Surrogate-model predictions

Task: estimate the ML-HSE06 result for P migration by the interstitial mechanism in SiC in P63mc (4H, charge 0).
Answer: migration barrier 1.65 eV

Task: estimate the ML-estimated r2SCAN result for Sb migration by the interstitial mechanism in In2O3 in Ia-3 (bixbyite, charge +1).
Answer: migration barrier 1.22 eV

Q: What does ML-r2SCAN give for tin diffusing interstitially in Cu2 O1 in Pn-3m, cubic (cuprite, q = +2)?
A: The migration barrier is 0.6 eV.

Q: What does ML-HSE06 give for Pd migration by the interstitial mechanism in CdTe in F-43m (zinc-blende, charge 0)?
A: The migration barrier is 0.42 eV.